Predictions of a model fitted to DFT for materials that may not exist

sodium ruthenium arsenide (NaRu₂As₂) (Pnma), (100) surface
functional: ML-r2SCAN
vacuum work function: 3.11 eV

Ba₀.₅Sr₀.₅Zr₀.₇₅Hf₀.₂₅O₃–Ba₀.₅Ca₀.₅Zr₀.₇₅Ge₀.₂₅O₃ heterointerface (substrate: BiScO₃(001))
functional: an ML model of a dielectric-dependent hybrid+SOC
remark: this method failed a lab check
ΔE_v (Ba₀.₅Sr₀.₅Zr₀.₇₅Hf₀.₂₅O₃ relative to Ba₀.₅Ca₀.₅Zr₀.₇₅Ge₀.₂₅O₃): -0.04 eV

lutetium tungsten oxide (Lu₂WO₆) (Pca2₁)
functional: ML-HSE06
estimated electronic band gap: 4.67 eV

lithium tantalum oxide (Li₅TaO₅) (C2/m), (010) surface, from the bulk band edges
functional: ML-r2SCAN
E_vac − E_VBM: 5.78 eV

aluminum telluride (Al₂Te₅) (C2/c), (111̄) surface, from the bulk band edges
functional: ML-r2SCAN
E_vac − E_VBM: 5.23 eV

a-HfZnOx (Hf:Zn = 60:40)
functional: ML-r2SCAN+rVV10
remark: a learned potential made the glass
E-modulus: 127 GPa

a-ScAlTaOx (Sc:Al:Ta = 55:30:15)
functional: ML-HSE06
remark: a learned potential made the glass
estimated band gap E_g including band-tail states: 5.09 eV

Rb₅SbO₅ (C2), point defect Sn_Sb
functional: an ML model of the study of a defect (r2SCAN, against HSE06's band edges, with one trapped carrier's self-interaction removed)
remark: further charges may be stable
E_form (mid-gap Fermi level, growth conditions favoring the defect): 0.54 eV

magnesium tantalum niobium nitride (Mg₂TaNbN₄) (P2/m)
functional: ML-r2SCAN
ħω_p: 5.00 eV

SrTe (Pnma), Li on Sr's site
functional: an ML model of the study of a defect (r2SCAN+rVV10, against HSE06's band edges)
remark: further charges may be stable
E_form (mid-gap Fermi level, growth conditions favoring the defect): 0.28 eV

Nb₁₀TlV₂Os₄Pd₃ (P4̄m2)
functional: ML-r2SCAN
estimated electronic band gap: 0.00 eV

CuGaTeSe (I212121), Mg on Ga's site
functional: an ML model of the study of a defect (r2SCAN+rVV10, against HSE06's band edges)
remark: further charges may be stable
E_form (mid-gap Fermi level, growth conditions favoring the defect): 0.28 eV

Nb3Mo2As5S10 (Pm)
functional: ML-r2SCAN
formation energy: -0.83 eV per atom

Mn17Fe13O40 (P-1), neutral O vacancy, O-rich
functional: ML-r2SCAN
formation energy: 3.70 eV

ML PtSe₂ on a NiAl(110) electrode
functional: ML-r2SCAN+rVV10 with HSE06 band edges
remark: this method failed a lab check
n-type SBH: 1.02 eV

scheelite gadolinium vanadate (001)
functional: ML-r2SCAN
E_vac − E_VBM: 7.45 eV

silicon nitride (P6₃/m), point defect Cr_Si
functional: ML-r2SCAN with HSE06 band edges
remark: further charges may be stable
acceptor ionization energy (0/-1): 3.03 eV

Hg0.0625Cd0.9375Te/Hg0.375Cd0.625Te on Hg0.625Zn0.375Te(001)
functional: ML-HSE06+SOC
remark: this method failed a lab check
ΔE_c (Hg₀.₃₇₅Cd₀.₆₂₅Te relative to Hg₀.₀₆₂₅Cd₀.₉₃₇₅Te): -0.38 eV

Na₂CdGeO₄ (Pca2₁)
functional: ML-r2SCAN
high-frequency dielectric constant: 2.98

manganese metagermanate (P1̄), Mn diffusion via vacancies, ion charge: 2, path: the easiest
functional: ML-HSE06 on a learned potential's paths
migration energy ΔE_m: 0.95 eV

Ga₂TeS₄ (I4/m), point defect N_S, at the chemical potential limit most favorable to the defect
functional: ML-r2SCAN+rVV10 with HSE06 band edges
remark: further charges may be stable
ΔH_f (E_F = E_VBM + E_g/2): 2.46 eV

titanium indium zinc sulfide (Ti₄InZnS₂) (P6̄m2)
functional: ML-r2SCAN
B_0: 114 GPa

La-Ni-Co-Ga compound La₂NiCo₃Ga₄ (P4̄m2)
functional: ML-r2SCAN
B_0: 91 GPa

V₂Ga₅ on SiGe(110)
functional: ML-r2SCAN with HSE06 band edges
remark: this method failed a lab check
n-type SBH: 0.71 eV